{"compound": "Cu₃Au(111)/1L WSi₂N₄ contact", "method": "ML-r2SCAN+rVV10 with HSE06 band edges", "remark": "this method failed a lab check", "electron barrier [eV]": 1.38}
{"compound": "HfTe₂/1L GeS contact", "method": "ML-r2SCAN+rVV10 with HSE06 band edges", "remark": "this method failed a lab check", "electron barrier [eV]": 1.72}
{"compound": "monolayer arsenene on NiSi2(111)", "method": "ML-r2SCAN+rVV10 with HSE06 band edges", "remark": "this method failed a lab check", "electron barrier [eV]": 0.75}
{"compound": "monolayer Sb2Te3 on Td-WTe2", "method": "ML-r2SCAN+rVV10 with HSE06 band edges", "remark": "this method failed a lab check", "electron barrier [eV]": 0.29}
{"compound": "Os(0001)/1L SnSe contact", "method": "ML-r2SCAN+rVV10 with HSE06 band edges", "remark": "this method failed a lab check", "electron barrier [eV]": 0.72}
{"compound": "Nb₂CS₂/1L MoSSe (S side down) contact", "method": "ML-r2SCAN+rVV10 with HSE06 band edges", "remark": "this method failed a lab check", "electron barrier [eV]": 1.20}
{"compound": "Rh(111)/1L ZrSe₂ contact", "method": "ML-r2SCAN+rVV10 with HSE06 band edges", "remark": "this method failed a lab check", "electron barrier [eV]": 0.41}
{"compound": "monolayer SnSe2 on Cu(111)", "method": "ML-r2SCAN+rVV10 with HSE06 band edges", "remark": "this method failed a lab check", "electron barrier [eV]": 0.02}